Machine-learning estimates, not calculations

We ran ML-r²SCAN+rVV10 on orthorhombic Ni₃B(001) on cubic HfN(100) and found that its W_sep is 3.29 J/m2.

When tetragonal Ti₅Se₄(110) on CsCl-type LiTl(100) is calculated with ML-r²SCAN+rVV10, the W_sep is 1.1 J/m2.

We ran ML-r²SCAN+rVV10 on cubic TiN(100) on C15 PrMg₂(100) and found that its W_sep is 1.87 J/m2.

We ran ML-r²SCAN+rVV10 on cubic Ir₃Ge₇(100) on tetragonal BiOF(001) (remark: this method failed a lab check: work of separation) and found that its W_sep is 0.47 J/m2.

We ran ML-r²SCAN+rVV10 on orthorhombic BaPd(010) on chalcopyrite CuInTe₂(001) (remark: this method failed a lab check: work of separation) and found that its W_sep is 1.83 J/m2.

When cubic Cu₃Au(100) on tetragonal Zr₃GeO₈(001) is calculated with ML-r²SCAN+rVV10 (remark: this method failed a lab check: work of separation), the W_sep is 1.25 J/m2.

When trigonal MgI₂(0001) on rhombohedral KNdS₂(0001) is calculated with ML-r²SCAN+rVV10, the W_sep is 0.19 J/m2.

We ran ML-r²SCAN+rVV10 on hexagonal Nb₃S₄(101̄0) on trigonal ZrTe₂(0001) and found that its W_sep is 0.98 J/m2.

When orthorhombic Ca₂SiO₄(100) on rock-salt MgO(100) is calculated with ML-r²SCAN+rVV10, the W_sep is 0.69 J/m2.

We ran ML-r²SCAN+rVV10 on hexagonal Ti(101̄1) on fcc Pt(100) and found that its W_sep is 6.92 J/m2.

When hexagonal C(0001) on tetragonal TiH₂(101) is calculated with ML-r²SCAN+rVV10, the W_sep is 0.54 J/m2.

We ran ML-r²SCAN+rVV10 on Pm-3m NbIr3(110) on Fd-3m MgAl2O4(110) (remark: this method failed a lab check: work of separation) and found that its W_sep is 2.13 J/m2.

When rhombohedral Sb(0001) on kagome CoSn(0001) is calculated with ML-r²SCAN+rVV10, the W_sep is 1.79 J/m2.

When bcc Nb(110) on cubic CdS(111)A is calculated with ML-r²SCAN+rVV10 (remark: this method failed a lab check: work of separation), the W_sep is 2.71 J/m2.

We ran ML-r²SCAN+rVV10 on Pnma GaO2H(100) on Fm-3m KH(100) and found that its W_sep is 0.48 J/m2.

We ran ML-r²SCAN+rVV10 on B2 TiTc(110) on monoclinic MgGeO₃(110) (remark: this method failed a lab check: work of separation) and found that its W_sep is 1.82 J/m2.